Estimated by a model fitted to DFT

When the (N_O + Mn_i) complex in c-indium oxide is calculated with ML-predicted hybrid DFT (HSE06) (remark: shallow levels aren't counted), the transition level above valence band (+2/+1) is 1.97 eV. We ran surrogate hybrid DFT (HSE06) on the (Cl_S + v_S) complex in tungstenite (tungsten disulfide) (space group P6_3/mmc, no. 194) and found that its binding energy (positive if they attract) (Cl_S(0) + v_S(-1) → Cl_S–v_S(-1)) is 0.5 eV. When Be on Al's site next to I on O's site in theta-Al2O3 (space group C2/m) is calculated with surrogate hybrid DFT (HSE06), the binding energy (positive if they attract) (Be_Al(0) + I_O(+1) → Be_Al–I_O(+1)) is 2.09 eV. When interstitial Mn next to interstitial Zn in wurtzite ZnO (space group P63mc) is calculated with estimated hybrid DFT (HSE06), the binding energy (positive if they attract) (Mn_i(+1) + Zn_i(+2) → Mn_i–Zn_i(+3)) is -0.56 eV. When the (W_Zr + H_i) complex in monoclinic zirconia (space group P2_1/c, no. 14) is calculated with ML-estimated hybrid DFT (HSE06), the binding energy (positive if they attract) (between neutral defects) is 1.61 eV. When the (I_O + Zr_Hf) complex in m-hafnium oxide is calculated with ML-hybrid DFT (HSE06), the binding energy (positive if they attract) (Fermi level at the host's own trapped hole's level) is -0.02 eV. When the (Cl_O + N_i) complex in β-gallium oxide is calculated with surrogate hybrid DFT (HSE06), the binding energy (positive if they attract) (between neutral defects) is 1.87 eV. When the (C_N + Fe_i) complex in GaN (gallium nitride) is calculated with ML-hybrid DFT (HSE06), the binding energy (positive if they attract) (between neutral defects) is 2.83 eV. We ran ML-predicted hybrid DFT (HSE06) on Mg on Al's site next to interstitial N in wurtzite AlN (space group P63mc) and found that its binding energy (positive if they attract) (Fermi level at the valence band's top) is 1.68 eV. When the (C_O + N_i) complex in zircon-type hafnium silicate is calculated with ML-estimated hybrid DFT (HSE06), the binding energy (positive if they attract) (C_O(0) + N_i(0) → C_O–N_i(0)) is 3.57 eV. When the (I_O + Mg_Hf) complex in ordered Hf0.5Zr0.5O2 (space group Pc, no. 7) (ordered alloy) is calculated with estimated hybrid DFT (HSE06), the binding energy (positive if they attract) (between neutral defects) is 5.78 eV. We ran ML-predicted DFT (r2SCAN) on v_Si-mediated As_Si diffusion in 4H-silicon carbide (q = -1) and found that its migration barrier is 3.76 eV. When interstitial F next to interstitial K in α-quartz SiO2 (space group P3221) is calculated with ML-estimated hybrid DFT (HSE06), the binding energy (positive if they attract) (Fermi level at the valence band's top) is -0.48 eV. We ran ML-estimated hybrid DFT (HSE06) on C on O's site next to Li on Sr's site in tetragonal SrTiO3 (space group I4/mcm) (remark: shallow levels aren't counted) and found that its transition level above valence band (+3/-1) is 2.84 eV. We ran ML-hybrid DFT (HSE06) on Al on Zn's site next to Hf on In's site in InGaZnO4 (space group P2/m) (an ordered alloy) and found that its binding energy (positive if they attract) (Al_Zn(+1) + Hf_In(+1) → Al_Zn–Hf_In(+2)) is -0.19 eV. When tungsten diffusing interstitially in orthorhombic yttrium fluoride (q = +1) is calculated with estimated DFT (r2SCAN), the migration barrier is 1.55 eV. When Au migration by the interstitial mechanism in BN (space group F-43m) (zinc-blende, charge -1) is calculated with surrogate DFT (r2SCAN), the migration barrier is 2.14 eV. When the complex formed by a nitrogen vacancy defect and vanadium in an interstitial position in beta-silicon nitride is calculated with estimated hybrid DFT (HSE06), the binding energy (positive if they attract) (Fermi level at the conduction band's bottom) is 2.34 eV. We ran ML-estimated hybrid DFT (HSE06) on the (Sn_Sc + v_O) complex in cubic scandium oxide and found that its binding energy (positive if they attract) (between neutral defects) is 1.78 eV. We ran surrogate hybrid DFT (HSE06) on the (As_O + Sr_La) complex in hexagonal lanthanum oxide and found that its binding energy (positive if they attract) (As_O(-1) + Sr_La(-1) → As_O–Sr_La(-2)) is -0.02 eV. We ran ML-predicted hybrid DFT (HSE06) on the (Ga_In + Cl_i) complex in InP (indium phosphide) and found that its binding energy (positive if they attract) (Fermi level at the valence band's top) is 0.28 eV. We ran ML-estimated hybrid DFT (HSE06) on the (La_Sn + Sb_Sn) complex in rutile tin dioxide (remark: shallow levels aren't counted) and found that its transition level above valence band (+1/0) is 0.45 eV. We ran ML-estimated hybrid DFT (HSE06) on the complex formed by vanadium in an interstitial position and vanadium in an interstitial position in Si (silicon) and found that its binding energy (positive if they attract) (vanadium_i(0) + vanadium_i(0) → vanadium_i–vanadium_i(0)) is 1.5 eV. When the (Cl_O + Cu_Sn) complex in α-tin monoxide is calculated with ML-estimated hybrid DFT (HSE06), the binding energy (positive if they attract) (between neutral defects) is 1.14 eV.